A machine-learned model estimated all of the following values to approximate the stated functional; they are not calculations or measurements. Some random noise has been added.

For the pair binding energy of Hf0.5Zr0.5O2 in hafnia's polar orthorhombic form, with Hf and Zr in alternate (001) planes with the Si-on-Hf substitution sitting right next to one Te atom in place of a host O atom (remark: all defects neutral), estimated HSE06 yields 2.6 eV.
Evaluating the binding energy (drop in energy from two distant neutral defects to one neutral pair) for an extra N atom between lattice sites in the first coordination shell of Si at a site normally held by P in zinc-blende InP with estimated HSE06 gives 1.6 eV.
Question: For C on the O sublattice paired with Co at an interstitial site at nearest-neighbour distance in α-Al2O3, what is the binding energy (separated minus paired, all defects neutral) in estimated HSE06? Answer: 6.7 eV.
Estimated HSE06 pair binding energy (energy of the isolated neutral defects minus that of the neutral pair) for a vacancy on the O sublattice directly beside Re substituting for Si in orthorhombic Si2N2O: about 3.75 eV.
The value we adopt for the estimated HSE06 binding energy (separated minus paired, all defects neutral) of an added Zn atom on top of the layer directly beside a single Pt adatom in monolayer MoSe2 is 2.2 eV.
The defect-pair binding energy that estimated HSE06 assigns to an interstitial Zr atom immediately neighbouring a single Ta interstitial in LaAlO3 (R-3c) (remark: all defects neutral) is 1.8 eV.
Turning to an extra vanadium atom between lattice sites directly beside the Y_Si substitutional defect in SiO2 (P3221), the estimated HSE06 complex binding energy (sum of the two neutral formation energies minus that of the neutral pair) amounts to about 7.35 eV.
The estimated HSE06 data give the pair stabilization energy (energy saved by combining two neutral defects into a neutral complex) for an extra B atom between lattice sites and interstitial Pt on neighbouring sites in In0.5Ga0.5As, with In and Ga in alternate (001) planes (the real alloy is mostly random) as 1.7 eV.
What does estimated HSE06 give for the complex binding energy (sum of the two neutral formation energies minus that of the neutral pair) of a pair of adjacent defects in rutile TiO2 comprising substitutional Li on the Ti site and Br occupying one O site? about 4.5 eV.
Method: estimated HSE06; property: defect binding energy (pair and separate parts all uncharged, positive means bound); structure: a defect pair in crystalline InGaZnO4, with Ga and Zn ordered in rows with an empty Ga lattice site next to the Ta_In substitutional defect; value: about 3.9 eV.
Estimated HSE06 | the N_O substitutional defect as a nearest neighbour of vanadium at a site normally held by Mg in rock-salt MgO | binding energy (separated minus paired, all defects neutral) | 5.44 eV
With exchange and correlation described by estimated HSE06, the pair binding energy (neutral charge states, negative if unbound) for a defect pair in monolayer WSe2 with Li occupying one W site next to the vanadium-on-W substitution is about 0.83 eV.
Based on estimated HSE06, the defect binding energy (pair and separate parts all uncharged, positive means bound) for the 1NN complex of the Nb_Cu substitutional defect with Re on the Cu sublattice in cuprite Cu2O is estimated at about 3.34 eV.
Modelling vanadium on a host lattice site adjacent to As on the C sublattice in diamond with estimated HSE06, one finds that the pair binding energy (neutral charge states, negative if unbound) is 1.6 eV.
